Estimates, from a fitted model

# ML-estimated elastic constant C11 [GPa]; ML-estimated Debye characteristic temperature [K]; ML-estimated Young's modulus [GPa]; ML-estimated melting point [K]; ML-estimated bulk modulus [GPa]
Y7InCo4Ge12, 175 340 140 1435 101
Hf5Na4O12, 256 440 180 2157 128
Co2Mn4Sn3, 144 310 130 1169 91
Tb3Mn3Al2Ge (space group P-62m), 132 310 120 1474 74
Cl3LaO12, 59 290 38 535 38.2
Sb6.58Te0.42Mo3, 183 290 150 1472 112
CrAsPdO6, 258 450 160 1145 122
CErIr2S2, 246 260 140 1738 160
cubic Pd0.5Mn1.93Fe0.47Ca0.12Al1.98Si3O12 (space group Ia-3d, No. 230), 316 690 240 1656 172
PdSiTi, 267 480 240 1928 175
Cr0.1Y0.9N, 294 550 250 2469 166
La2DyNb7O22, 258 470 180 1868 156
GaLiSe5SmYb, 86 230 65 1375 53
EuTi0.84Nb0.16O3, 304 510 230 2064 175
GeO9PbSi2Sr2, 142 400 120 1588 93
tetragonal NdS8Ta2Y (space group I41/amd, No. 141), 108 270 77 1608 75
B5F21La2, 75 320 47 621 39.2
InPS3.84Se0.16, 40.3 230 33 1008 24.5
Ti0.994Nb0.1Al0.8698In0.0362 (space group P4/mmm), 189 490 160 1763 112
Cl4LiTb, 52 230 34 885 35.5
TaC6, 670 640 390 2294 210
cubic Mn2.43Fe0.47Sr0.12Al1.98Si2.75Ge0.25O12 (space group Ia-3d, No. 230), 304 710 230 1697 177
Fe0.32Ni0.68, 243 450 210 1668 179
Ga0.8Al0.2Sb, 90 280 80 989 57